These calculated values have been blurred a little, so none is exact

- monoclinic ZrO2, N on O's site next to Ti on Zr's site: approximate HSE06 E(-1/-2) − E_VBM 4.29 eV
- monoclinic HfO2, nearest-neighbor pair of yttrium substituting for hafnium and a niobium atom occupying a hafnium site: approximate HSE06 -1/-2 charge-state transition energy above the VBM 4.78 eV
- α-quartz SiO2, complex of carbon substituting for oxygen and a Ga_Si substitution: approximate HSE06 (remark: C_O–Ga_Si(+1) has rearranged away from the named sites; C_O–Ga_Si can rearrange into a lower defect) transition level above valence band (+1/0) 3.87 eV
- α-Al2O3, complex of Ca at an Al site and substitutional Zn on the Al sublattice: approximate HSE06 (remark: the host may rearrange around Ca_Al–Zn_Al(+1)) +1/0 ionization level above the VBM 0.92 eV